Surrogate-model predictions for real and hypothetical materials.

Calculations on amorphous Si86Mg14 oxynitride with 32% N with ML-HSE06 (remark: a learned potential made the glass) yield an estimated E_gap (incl. tail states) of 4.55 eV. Calculations on 52SiO2·48ZrO2 glass with ML-r2SCAN+rVV10 (remark: a learned potential made the glass) yield a mass density ρm of 3.69 g/cm^3. Calculations on Co67Ga7B23C3 glass with ML-r2SCAN (remark: a learned potential made the glass) yield an energy of formation ΔEf of 0.03 eV atom⁻¹. Calculations on NiCuTa4O12 (P1) with ML-r2SCAN+U yield an electron effective mass m* of 8.7 m_e. With ML-HSE06, we obtain for a F monovacancy in Ca2Mg3Ni3F16 (P63) (remark: further charges may be stable) an ε(0/-) − Ev of 5.92 eV. Calculations on As2AlO3 (R-3m) with ML-r2SCAN+U+rVV10 (remark: without LO-TO splitting) yield a top zone-centre optical mode of 807 cm⁻¹. With ML-r2SCAN, we obtain for KBaP3O9·3H2O (P-1) an electron effective mass m* of 0.53 m_e. Calculations on Ni2Pd6Te (I4/mmm) with ML-r2SCAN yield a shear modulus of 45.9 GPa.